formula & method & remark & effective work function [eV] \\
\hline
amorphous HfO$_2$ with a crystalline Ni$_3$Pd overlayer & ML-r2SCAN & a learned potential made the glass; this method failed a lab check & 4.68 \\